Estimated by a model fitted to DFT

beta-Ga2O3 (C2/m), Ge on Ga's site next to interstitial vanadium (V, which isn't a vacancy)
functional: ML-HSE06
binding energy (positive if they attract) (Ge_Ga(+1) + vanadium_i(0) → Ge_Ga–vanadium_i(+1)): 0.07 eV